These calculated values have been blurred a little, so none is exact.

For silicon sitting on gallium or indium sites where the In₀.₅Ga₀.₅As layer meets the underlying InP(001) (areal density 1.43 × 10¹⁴ cm⁻²) (remark: another sort of site lies lower), the ΔE (substituting for In in bulk In₀.₅Ga₀.₅As, relative to the main interface site) expected from approximate HSE06 is 0.0 eV.
Approximate r²SCAN predicts the energy change on moving the impurity from the main interface site to a substitutional site in the third atomic layer of Si for Sn in place of Ge or Si at the interface of Si0.75Ge0.25 on Si(001) (1.69×10¹⁴ per cm²) (remark: the alloy is an ordered stand-in) to be 0.0 eV.
This section concerns the N-on-As substitutional defect at the interface of Al₀.₂₅Ga₀.₇₅As on (001)-oriented GaAs (areal density 1.56 × 10¹⁴ cm⁻²), whose ΔE (substituting for As in bulk Al₀.₂₅Ga₀.₇₅As, relative to the main interface site) in approximate HSE06 is 0.06 eV.
In the case of a substitutional N impurity (Ge or Si site) at the Ge-on-Si(110) interface (areal density 1.59 × 10¹⁴ cm⁻²) (remark: another sort of site lies lower), the energy of an interstitial at the interface relative to the main interface site from approximate r²SCAN is -0.2 eV.
With the approximate HSE06 functional, the ΔE (substituting for Ge in Ge atomic layer 2, relative to the main interface site) for a substitutional In impurity (Ge or Si site) at the Ge-on-Si(001) interface (areal density 1.69 × 10¹⁴ cm⁻²) works out to about -0.03 eV.
The entry for B in place of Ge or Si at the interface of Ge on Si(110) (1.59×10¹⁴ per cm²) records the approximate r²SCAN ΔE (substituting for Si in Si atomic layer 2, relative to the main interface site) as about 0.15 eV.
